Estimated by a model fitted to DFT

## SiO2(001) [I-42d] on orthorhombic RuAl2(111)
estimated r2SCAN+rVV10 results
work of separation: 2.29 J/m²

## hexagonal AlN(10-10) on trigonal TiS2(0001)
estimated r2SCAN+rVV10 results
work of separation: 0.79 J/m²

## cubic TaC(100) on rhombohedral CuAlO2(01-12)
estimated r2SCAN+rVV10 results
remark: this method failed a lab check: work of separation
work of separation: 0.87 J/m²

## tetragonal MnPt(110) on rhombohedral BiFeO3(11-20)
estimated r2SCAN+rVV10 results
remark: this method failed a lab check: work of separation
work of separation: 1.99 J/m²

## orthorhombic Ru5Si3(100) on hexagonal Co(10-10)
estimated r2SCAN+rVV10 results
work of separation: 4.49 J/m²

## Pm-3m YAg(110) on C2/c NdNbO4(010)
estimated r2SCAN+rVV10 results
remark: this method failed a lab check: work of separation
work of separation: 1.68 J/m²

## tetragonal VNi3(001) on tetragonal MoB(001)
estimated r2SCAN+rVV10 results
work of separation: 5.86 J/m²

## cubic YSe(100) on cubic KBr(100)
estimated r2SCAN+rVV10 results
remark: this method failed a lab check: work of separation
work of separation: 0.27 J/m²

## tetragonal ZnF2(101) on rhombohedral Sr3V2O8(0001)
estimated r2SCAN+rVV10 results
work of separation: 0.88 J/m²

## cubic Cu(111) on orthorhombic Ca3VN3(010)
estimated r2SCAN+rVV10 results
remark: this method failed a lab check: work of separation
work of separation: 1.28 J/m²

## Rh(001) on TaN-ended Ta2N(−12−11) (ε-Fe2N structure)
estimated r2SCAN+rVV10 results
remark: this method has passed no lab check, and failed one on pairs that react
work of separation: 5.67 J/m²

## F-43m ZnSe(110) on P63/mmc K3P(10-10)
estimated r2SCAN+rVV10 results
work of separation: 0.38 J/m²

## tetragonal BiOCl(001) on tetragonal Cu2ZnSnS4(001)
estimated r2SCAN+rVV10 results
work of separation: 0.48 J/m²

## cubic Rh(100) on TaN(10-11) [P-62m]
estimated r2SCAN+rVV10 results
work of separation: 4.39 J/m²

## tetragonal CaHCl(001) on tetragonal CaWO4(001)
estimated r2SCAN+rVV10 results
work of separation: 0.67 J/m²

## tetragonal Mn2Au(110) on rhombohedral LaCuO2(01-12)
estimated r2SCAN+rVV10 results
remark: this method failed a lab check: work of separation
work of separation: 1.18 J/m²

## cubic HfRu(100) on trigonal TiTe2(0001)
estimated r2SCAN+rVV10 results
work of separation: 2.26 J/m²

## cubic AlAs(110) on tetragonal ZnSnAs2(100)
estimated r2SCAN+rVV10 results
work of separation: 1.05 J/m²

## cubic Sr3SnO(100) on monoclinic La2SiO5(100)
estimated r2SCAN+rVV10 results
remark: this method failed a lab check: work of separation
work of separation: 1.43 J/m²

## cubic Co2MnSi(111) on tetragonal TlInSe2(211)
estimated r2SCAN+rVV10 results
remark: this method failed a lab check: work of separation
work of separation: 1.87 J/m²

## monoclinic HfTe3(001) on hexagonal Zr5Si3(10-11)
estimated r2SCAN+rVV10 results
work of separation: 2.2 J/m²

## orthorhombic PtSi(101) on orthorhombic RuB2(110)
estimated r2SCAN+rVV10 results
work of separation: 2.9 J/m²

## orthorhombic YCuS2(100) on orthorhombic SrZrO3(010)
estimated r2SCAN+rVV10 results
work of separation: 1.15 J/m²

## orthorhombic Ir2Si(100) on orthorhombic MoO3(100)
estimated r2SCAN+rVV10 results
remark: this method failed a lab check: work of separation
work of separation: 1.46 J/m²

## Fm-3m Au(111) on I41/a CaMoO4(101)
estimated r2SCAN+rVV10 results
remark: this method failed a lab check: work of separation
work of separation: 0.57 J/m²

## monoclinic BiSe2(10-1) on hexagonal CaAgP(10-10)
estimated r2SCAN+rVV10 results
work of separation: 1.77 J/m²

## tetragonal TiAl(001) on orthorhombic GdScO3(001)
estimated r2SCAN+rVV10 results
remark: this method failed a lab check: work of separation
work of separation: 2.7 J/m²

## Fd-3m Ti2C(110) on P6/mmm AlB2(10-11)
estimated r2SCAN+rVV10 results
work of separation: 4.49 J/m²

## P6/mmm YGa2(11-20) on P-3m1 La2O3(01-11)
estimated r2SCAN+rVV10 results
remark: this method failed a lab check: work of separation
work of separation: 1.43 J/m²

## tetragonal ZnGa2Te4(100) on rhombohedral BaTiO3(11-20)
estimated r2SCAN+rVV10 results
work of separation: 0.24 J/m²

## cubic Ca2Nb2O7(110) on monoclinic SrBi2O4(100)
estimated r2SCAN+rVV10 results
work of separation: 0.51 J/m²

## TiN(001) coating on tugarinovite-type WO2(100)
estimated r2SCAN+rVV10 results
remark: this method has passed no lab check, and failed one on pairs that react
work of separation: 1.73 J/m²